Compound & Space group & System & Method & Remark & Result \\
\hline
Zr impurity in Ru at T = 600 K & - & - & ML-r²SCAN & - & ΔG$_{seg}$ at grain boundaries -0.64 eV \\
CaS & Fm$\bar{3}$m, #225 & (111)-oriented surface & ML-r²SCAN+rVV10 & - & surface energy σ 1.40 J m-2 \\
NiPtNbO6 & P42nm & - & ML-HSE06 & - & predicted electronic band gap 0.09 eV \\
La$_2$SO$_6$ & P321, #150 & - & ML-r²SCAN & - & predicted electronic band gap 4.67 eV \\
Sc$_3$Cu$_3$Sb$_4$ & I$\bar{4}$3d, #220 & - & ML-r²SCAN & - & m$_e$* 0.34 m₀ \\
amorphous (K$_{0.59}$Li$_{0.41}$)$_2$O & - & - & ML-r²SCAN & a learned potential made the glass & ε$_s$ 9.8 \\
Sr5InPt2 & I4/mcm & - & ML-r²SCAN & - & E$_f$ -0.71 eV per atom \\
Mg$_7$Mn$_5$O$_{12}$ & P3m1, #156 & - & ML-r²SCAN+U & - & K$_0$ 162 GPa \\